# Predictions of a model fitted to DFT for possibly hypothetical materials

Task: estimate the ML-HSE06+D3 result for monoclinic zirconium pentatelluride (space group Cm) (remark: without LO-TO splitting).
Answer: maximum zone-center phonon frequency (no LO-TO splitting) 228 cm⁻¹